# Properties predicted by machine learning for real and hypothetical materials

* BBrO₃Pb₂ in P321, beryllium replacing boron, growth conditions giving the lowest defect formation energy: ML-r²SCAN with HSE06 band edges (remark: further charges may be stable) formation energy (EF = Eg/2) 0.34 eV
* ordered Mg₀.₅Cd₀.₅P₂ in Pc, (010) slab: ML-r²SCAN surface formation energy 0.70 J/m2
* Cr₂Rb₄S₆Se₃Sn₂ in C2/c: ML-r²SCAN and r²SCAN+rVV10 ε∞ 5.02
* Ag₄CsF₂₄Fr₃Sn₄ in P1̄: ML-r²SCAN electron band mass 0.56 m0